Estimates, from a fitted model

Columns: ML-estimated Vickers hardness H_V [HV]; ML-estimated Debye θ [kelvin]
Cr0.4Ti1.6B: 1784, 710
Ta5SiTe5: 329, 170
V5Si4: 1199, 653
Au4CoIrMnPd: 279, 215
Sc2ZrCoRh2Al3: 812, 378
Li3ScSi2O7: 805, 700
Pd5Cd3: 246, 255
V2FeC4: 1591, 713
tetragonal HoNbN (P4/nmm, no. 129): 918, 336
Ge4Pd: 439, 306
Ga5O12Pr3 garnet: 1347, 510
Hf5CuSb3: 512, 279
Si4O13: 566, 380
LiYIn2: 156, 251
PBrSe: 82, 151
Ta0.3Fe0.7: 1756, 404
ordered TiGe0.5Si0.5: 1111, 529
Ni3W: 644, 398
TiHO2: 878, 610
BeIrB: 1303, 420
BaSmAgS3 (Pnma): 230, 249
Zn2MoPd5Si2: 570, 302
As0.08Sb0.92: 85, 205
TiNi6Ge6: 750, 416
LaZr3F15: 441, 359
CaSiN2Bi0.02O0.027S0.003: 1324, 663
La2Sn2Te7: 162, 175
HfNbMnVZr: 576, 267
Nd5Ga3: 258, 206
OsB1.4Si0.6: 1937, 487
HfSiTa: 1286, 348
KNbH2O4: 271, 334